Values estimated by a neural network for possibly hypothetical materials (not first-principles results)

Compound & Symmetry & Case & Method & Enthalpy of solution from the pure element [eV] \\
\hline
rhombohedral Ga & R-3m & dilute limit of Ag doping & ML-r²SCAN+rVV10 & 0.5 \\